Please note that all values here are machine-learned estimates of the indicated method's results, not actual calculations or measurements. Some random noise has been added.

Here the segregation energy (negative when the best interface site is more stable than a site inside the semiconductor) for the Nb interstitial in the interfacial region of V3Ge/Si(001) (remark: an idealized interface) is given by ML-predicted r2SCAN as -1.8 eV.
ML-predicted r2SCAN segregation energy (dopant energy at the best interface site minus that inside the semiconductor) for one S atom in an interstitial position at an interface site in the Cu (fcc)/SiGe(110) stack (remark: an idealized interface): -1.9 eV.
If you need the best-site segregation energy (interface minus semiconductor interior) for the S interstitial at the interface of Ge(001) with an overlayer of Tl (remark: an idealized interface), ML-predicted r2SCAN gives -3.1 eV.
Result for Na at an interstitial site at the plane of contact between amorphous Al2O3 and Si3Ge(001) (remark: an idealized interface; a learned potential made the glass), ML-predicted r2SCAN level, interface segregation energy: about -4.0 eV.
If you need the best-site segregation energy for the Sc interstitial in the interfacial region of ZrIr2/Si(001) (remark: an idealized interface), ML-predicted r2SCAN gives -2.2 eV.
Based on ML-predicted r2SCAN, the minimum segregation energy (interface minus semiconductor interior, at the most favourable site) for the Ni3Sn4/Si(001) interface with an extra C atom between lattice sites (remark: an idealized interface) is estimated at -2.3 eV.
Modelling one W atom in an interstitial position placed at the amorphous Al0.6Ti0.4O1.7-on-Si(001) interface (remark: an idealized interface; a learned potential made the glass) with ML-predicted r2SCAN, one finds that the dopant segregation energy (positive if the dopant prefers the semiconductor interior to every interface site) is 0.0 eV.
We consider the amorphous Mg0.8Al0.2O1.1/Si(001) heterointerface hosting P on the Si sublattice (remark: an idealized interface; a learned potential made the glass), for which the ML-predicted r2SCAN segregation energy (best interface site versus semiconductor bulk, negative values favour pile-up) is -0.5 eV.
